Output of a DFT surrogate for materials that may not exist

melt-quenched amorphous Si0.89Ta0.06Y0.05O1.337N0.446
functional: ML-DFT-HSE06
remark: a learned potential made the glass
estimated band gap E_g including band-tail states: 3.99 eV

melt-quenched amorphous As28Ge24Si15Te26Se7
functional: ML-DFT-HSE06
remark: a learned potential made the glass
estimated band gap excluding tail states: 1.52 eV

melt-quenched amorphous As70S30
functional: ML-DFT-HSE06
remark: a learned potential made the glass
estimated band gap excluding tail states: 1.99 eV

melt-quenched amorphous Al0.49Si0.42Y0.09O1.12N0.393
functional: ML-DFT-r2SCAN
remark: a learned potential made the glass
estimated band gap E_g including band-tail states: 3.52 eV

melt-quenched amorphous As43Te57
functional: ML-r2SCAN+D3
remark: a learned potential made the glass
estimated band gap excluding tail states: 0.98 eV

melt-quenched amorphous Ta0.4Si0.34La0.26O1.035N0.69
functional: ML-DFT-HSE06
remark: a learned potential made the glass
estimated band gap E_g including band-tail states: 3.59 eV

melt-quenched amorphous 51.5Al2O3-39.4SrO-9.1SiO2 (mol%)
functional: ML-DFT-r2SCAN
remark: a learned potential made the glass
estimated band gap E_g including band-tail states: 4.00 eV

melt-quenched amorphous As67S33
functional: ML-r2SCAN+D3
remark: a learned potential made the glass
estimated band gap excluding tail states: 1.59 eV